Ba3 Ca2 N6 Si2 in C2/c, (11-1) facet, from the bulk band edges by ML-r²SCAN → ionization potential (IP) 1.87 eV
Bi1 Mg2 Na1 Se4 in Cm, (010) facet, from the bulk band edges by ML-r²SCAN+rVV10 → ionization potential (IP) 5.39 eV
indium mononitride in P63mc, (11-20) facet, from the bulk band edges by ML-r²SCAN+rVV10 → ionization potential (IP) 5.44 eV
Ta2VO6 in P42/mnm, (100) surface, from the bulk band edges by ML-r²SCAN+U → ionization potential (IP) 5.62 eV
Cd1 La1 Se4 Y1 in Imma, (121) facet, from the bulk band edges by ML-HSE → ionization potential (IP) 5.84 eV
C26H24Br2CoN4O8 in P-1, (001) surface, from the bulk band edges by ML-HSE → ionization potential (IP) 6.00 eV
F5 Na2 Pd1 in C2/c, (101) facet, from the bulk band edges by ML-r²SCAN+rVV10 → ionization potential (IP) 6.68 eV
Bi4 O25 Sb12 in Ima2, (110) facet, from the bulk band edges by ML-HSE → ionization potential (IP) 5.95 eV